Estimated by a model fitted to DFT

wurtzite GaN, nearest-neighbour configuration of Mg substituting for Ga and the C_i defect by ML-predicted HSE06 (remark: shallow levels aren't counted) -> position of the +1/0 level above the VBM 1.69 eV
monoclinic ZrO2, nearest-neighbour pair of B occupying one Zr site and a single C atom replacing O by ML-HSE06 -> binding energy of the neutral pair 4.5 eV
silicon, K on the Si site beside an Al_Si substitution by ML-predicted HSE06 -> fixed-charge binding energy (q = +2) 1.69 eV
2H-AlN, Ga on Al's site next to Re on Al's site by surrogate HSE06 (remark: shallow levels aren't counted) -> transition level above valence band (+2/+1) 2.18 eV
α-quartz SiO2 (P3221), Cd_Si-P_O pair by ML-estimated HSE06 -> energy lowering upon pairing, Cd_Si(0) + P_O(+1) → Cd_Si–P_O(+1) 5.8 eV
zircon-type ZrSiO4, single K atom replacing Zr next to In substituting for Zr by estimated HSE06 -> binding energy (Fermi level at mid-gap) -0.8 eV
α-Al2O3 (R-3c), Cl_O substitutional defect and the Co_i defect side by side by ML-estimated HSE06 -> binding energy for all-neutral constituents 2.05 eV
α-quartz GeO2 (P3121), complex of P on the Ge site and a Zn atom occupying a Ge site by surrogate HSE06 -> binding energy of the complex formed via P_Ge(+1) + Zn_Ge(0) → P_Ge–Zn_Ge(+1) 0.71 eV
monoclinic HfO2 (P21/c), interstitial H next to interstitial Mn by ML-estimated HSE06 -> pair binding energy (H_i(+1) + Mn_i(+2) → H_i–Mn_i(+3)) -0.28 eV
ZnSe (F-43m), Fe atom at an interstitial site in charge state +1, zinc-blende by ML-predicted r2SCAN -> migration barrier 0.37 eV
zinc-blende GaP (F-43m), Li-on-Ga substitution as a nearest neighbour of Te substituting for P by ML-HSE06 (remark: shallow levels aren't counted) -> E(0/-1) − E_VBM 0.26 eV
rhombohedral LaAlO3, first-neighbour pair formed by a single Se atom replacing O and Mg substituting for Al by ML-estimated HSE06 -> binding energy (positive if they attract) (Mg_Al(-1) + Se_O(+4) → Mg_Al–Se_O(+3)) 1.27 eV
3C-SiC, complex of a Cl atom occupying a C site and Se replacing a C atom by ML-estimated HSE06 (remark: shallow levels aren't counted) -> distance of the +2/+1 level below the conduction band 0.22 eV
hafnon, HfSiO4, Zr at a Si site paired with interstitial Co by ML-HSE06 (remark: shallow levels aren't counted) -> (-1/-2) level measured from the valence band maximum 6.8 eV
rock-salt MgO, substitutional titanium on the magnesium sublattice next to a K_i interstitial by ML-estimated HSE06 -> complex binding energy, Ti_Mg(0) + K_i(+1) + e⁻ → Ti_Mg–K_i(0) 0.47 eV
β-Ga2O3, zinc in place of one gallium atom beside arsenic replacing a gallium atom by ML-estimated HSE06 -> binding energy at E_F = the host's own trapped hole's level -0.08 eV